Surrogate-model predictions

ML-predicted DFT-HSE06 gives Al on Si's site next to Bi on Si's site in 4H-SiC (P63mc) a binding energy (positive if they attract) (between neutral defects) of 2.93 eV. ML-predicted DFT-r2SCAN gives palladium diffusing interstitially in zircon-type HfSiO₄ (q=+1) a migration barrier of 0.44 eV. estimated DFT-HSE06 predicts that the complex formed by an interstitial fluorine atom and a vacancy on the zirconium sublattice (Fᵢ–V_Zr) in monoclinic ZrO₂ (P2₁/c, monoclinic) has a binding energy (positive if they attract) (v_Zr(-2) + F_i(-1) → v_Zr–F_i(-3)) of 1.5 eV. estimated DFT-HSE06 gives tungsten diffusing interstitially in corundum Al₂O₃ (q=+3) a migration barrier of 3.54 eV.